Estimated by a model fitted to DFT

With surrogate DFT-r2SCAN, we obtain for Ni_i diffusion in tetragonal O3SrTi [I4/mcm, No. 140] (doubly positive) a migration barrier of 1.93 eV. With ML-predicted DFT-HSE06, we obtain for Mo_i diffusion in rutile O2Ti [P42/mnm, No. 136] (net charge +6) a migration barrier of 1.29 eV.